Estimated by a model fitted to DFT

C-type yttrium oxide, sulfur–carbon complex (S(O)–C(Y)) | surrogate HSE06 | binding energy of the complex (positive if bound) for Fermi energy at mid-gap: 1.99 eV
α-alumina (R-3c), iron–carbon complex (Fe(Al)–C(O)) | estimated HSE06 | binding energy of the complex (positive if bound) for C(O)^{-1} + Fe(Al)^{0} ⇌ (C(O)-Fe(Al))^{-1}: 1.28 eV